Estimated by a model fitted to DFT

With surrogate r²SCAN+rVV10, we obtain for Pm-3m ZrRu(110) on P4/mbm Mo3B2(100) a work of separation (WoS) of 4.63 J m⁻².
Calculations on IrGe (001)/MoP (10-10) with surrogate r²SCAN+rVV10 yield a work of separation (WoS) of 2.24 J m⁻².
Calculations on NbGe2 (0001)/V2B3 (010) with surrogate r²SCAN+rVV10 yield a work of separation (WoS) of 4.31 J m⁻².
Calculations on Cmcm VB(010) on Pnma Ir3Si4(100) with surrogate r²SCAN+rVV10 yield a work of separation (WoS) of 4.71 J m⁻².